Source of all values: a machine-learned model estimating the named method's output, not calculations or measurements. Some random noise has been added.

System: the Os(0001)/wurtzite-type BeO(11-20) interface with a sheet density of 8.6e14 Cl atoms per cm² (remark: this method failed a lab check: a work of adhesion's change between two substrates); functional: estimated r2SCAN+rVV10; work of separation (relaxed separated slabs minus the joined interface, per unit area, with the impurity on its preferred side): 0.46 J/m².
Note on the CoAl(110)/TiSi2(001) (C54 structure) stack with 6.4 F atoms per square nanometre between the layers (remark: this method has passed no lab check, and failed one on pairs that react): separation energy per unit area (after relaxation, impurity kept on the side that minimizes the energy) with estimated r2SCAN+rVV10 is 1.36 J/m².
The estimated r2SCAN+rVV10 value of the relaxed film-substrate work of separation for the Co(0001)/tetragonal zirconia-type ZrO2(001) stack with Cl at a coverage of 0.21 ML between the layers (remark: this method failed a lab check: a work of adhesion's change between two substrates) is about 0.3 J/m2.
The entry for LiF(001) (rock salt structure) covered first with Al at 11.3 atoms per nm² and then with Al(001) (remark: not checked against measurements) records the estimated r2SCAN relaxed adhesion energy (work per area to split the interface, minimized over which surface keeps the impurity) as 0.24 J/m².
Evaluating the relaxed work of adhesion for IrO2(110) (rutile structure) coated with Al3Sc(111), with Cl at 10.0 atoms per nm² at the boundary (remark: this method has passed no lab check, and failed one on pairs that react) with estimated r2SCAN+rVV10 gives about 2.7 J/m2.
The short answer is that the estimated r2SCAN work of separation for the interface between Ta(110) and B-type pentoxide-type Nb2O5(111) containing a sheet density of 4.0e14 Al atoms per cm² (remark: not checked against measurements) is about 2.1 J/m2.
We consider CoAl(110) in contact with Co-ended CoSi(111) (FeSi structure) across an interface containing Al at an areal density of 9.8 nm^-2 (remark: not checked against measurements), for which the estimated r2SCAN relaxed work of separation is 2.73 J/m².
Within estimated r2SCAN, the separation energy per unit area (after relaxation, impurity kept on the side that minimizes the energy) for the Ta(110)/HfO2(001) (baddeleyite structure) stack with 3.8 H atoms per square nanometre between the layers (remark: not checked against measurements) comes to 1.6 J/m2.
Note on the AgMg(110)/Si-ended Ti3SiC2(0001) (312 MAX structure) boundary decorated with an amount of N equivalent to 1 ML (remark: not checked against measurements): relaxed adhesion energy (work per area to split the interface, minimized over which surface keeps the impurity) with estimated r2SCAN is about 0.8 J/m2.
For the relaxed adhesion energy (work per area to split the interface, minimized over which surface keeps the impurity) for Ni(001) on ZrO2(-111) (baddeleyite structure) with 0.38 ML of O where the two meet (remark: not checked against measurements), the estimated r2SCAN value is about 0.8 J/m2.
Estimated r2SCAN+rVV10 | Rh(111)/TiO2(110) (rutile structure) with a sheet density of 1.3e15 O atoms per cm² between film and substrate (remark: this method failed a lab check: a work of adhesion's change between two substrates) | separation energy per unit area (after relaxation, impurity kept on the side that minimizes the energy) | 0.4 J/m2
Within estimated r2SCAN, the separation energy per unit area (after relaxation, impurity kept on the side that minimizes the energy) for an overlayer of Cu(111) on IrO2(101) (rutile structure) with 6.1 atoms of Cl per square nanometre at the buried interface (remark: not checked against measurements) comes to 0.82 J/m2.
